Machine-learning estimates, not calculations

ML-r2SCAN+rVV10 gives the tetragonal tungsten disilicide (110)/hexagonal manganese arsenide (10-10) interface a work of separation of 1.98 J m-2.

ML-r2SCAN+rVV10 gives the orthorhombic V₆Si₅(110)/bcc lithium(111) interface a work of separation of 2.14 J m-2.

ML-r2SCAN+rVV10 predicts that the tetragonal yttrium tetraboride (110)/cubic SrMg(111) interface has a work of separation of 2.7 J m-2.

ML-r2SCAN+rVV10 predicts that Pm-3m TaIr3(100) on Pm-3m K3OI(100) (remark: this method failed a lab check: work of separation) has a work of separation of 2.63 J m-2.

ML-r2SCAN+rVV10 gives the cubic SrTl(100)/tetragonal cobalt distannide (101) interface a work of separation of 1.58 J m-2.

ML-r2SCAN+rVV10 gives P63/mmc Pt2B(10-10) on Fm-3m Ca(111) a work of separation of 3.22 J m-2.

ML-r2SCAN+rVV10 predicts that Fm-3m CsF(110) on F-43m LiAlSi(110) has a work of separation of 0.81 J m-2.

ML-r2SCAN+rVV10 gives Pm-3m HoRh(110) on Fm-3m InTe(110) a work of separation of 1.82 J m-2.

ML-r2SCAN+rVV10 predicts that the orthorhombic barium carbonate (001)/trigonal CaO₂H₂(0001) interface has a work of separation of 0.6 J m-2.

ML-r2SCAN+rVV10 gives the AuCu3-type TmIn₃(111)/hexagonal ruthenium(10-10) interface a work of separation of 3.6 J m-2.

ML-r2SCAN+rVV10 predicts that the rhombohedral Pt₃Te₄(0001)/bcc tantalum(111) interface has a work of separation of 2.34 J m-2.

ML-r2SCAN+rVV10 gives the bcc molybdenum(100)/monoclinic lanthanum vanadate (001) interface (remark: this method failed a lab check: work of separation) a work of separation of 2.07 J m-2.

ML-r2SCAN+rVV10 predicts that the tetragonal tetrapalladium sulfide (001)/hexagonal NdGa₂(0001) interface has a work of separation of 3.85 J m-2.

ML-r2SCAN+rVV10 gives the orthorhombic SRO(010)/tetragonal barium titanate (100) interface (remark: this method failed a lab check: work of separation) a work of separation of 3.01 J m-2.

ML-r2SCAN+rVV10 predicts that the fcc cobalt(111)/trigonal SrZn₂As₂(0001) interface (remark: this method failed a lab check: work of separation) has a work of separation of 2.03 J m-2.

ML-r2SCAN+rVV10 gives Fm-3m Ir(100) on P-31m Ta2N(0001) a work of separation of 7.57 J m-2.